According to ML-DFT-r2SCAN, the PrAuSc₃(100) surface [I4̄m2] has a surface formation energy of 1.14 J/m².